Compound, Symmetry, Theory, Hole mass [m_e]
orthorhombic BaSn2Te3, "Pmc21, orthorhombic", ML-r²SCAN+rVV10, 0.5